Estimates, from a fitted model

For each compound: ML-estimated optical dielectric constant; ML-estimated enthalpy of formation [eV/at.]
In2SnS4 8.8 -0.64
NF3 1.84 -0.56
YTlSe2 7.7 -1.53
SrK2SiO4 2.68 -2.82
NAs 6.9 0.16
Co2CrO6 6.2 -1.45
Sr3SiB2O8 2.88 -3.23
Te1.3MoSe0.7 15.2 -0.46
Mg6Si2Ge 13.6 -0.28
Ba3Ti2S7 7.6 -1.98
Al0.369Au0.041In0.05Ga0.54N 4.84 -0.95
VAg3S4 5.9 -0.42
Mg3Sr2MnSb4 9.1 -0.77
TaSBr3 (C2) 4.96 -1.03
ScTaO4 4.56 -3.52
Cu2SiO4 3.89 -1.79